Learned estimates of DFT results for known or invented materials (not simulated directly)

Within an ML model of a learned potential, amorphous As0.73Ge0.21Sb0.06 is found to have a mass density of 4.8 g/cc.
Within ML-r2SCAN+rVV10, AgSnTe3 in P-3m1 is found to have an estimated energy gap of 0.0 eV.
Lu8AlIn7Au8 in P3m1 was studied in ML-DFT-r2SCAN, where its ħω_p equals 2.5 eV.
Ca7Sr17O24 in Pm was studied in ML-DFT-r2SCAN, where its elastic shear modulus equals 58 GPa.